Machine-learning estimates, not calculations

With ML-HSE06, we obtain for the Hf_Al-Li_Al complex in α-Al2O3 (R-3c) (remark: shallow levels aren't counted) a ε(+1/0) above the valence band maximum of 0.86 eV.
With estimated HSE06, we obtain for a nearest-neighbor pair of substitutional P on the O sublattice and substitutional Cd on the Hf sublattice in monoclinic HfO2 a binding energy (positive if they attract) (Cd_Hf(-2) + P_O(+1) → Cd_Hf–P_O(-1)) of 1.32 eV.
Calculations on the Si_C-V_C complex in 4H-SiC with ML-HSE06 yield a binding energy when E_F lies at the valence band's top of 0.51 eV.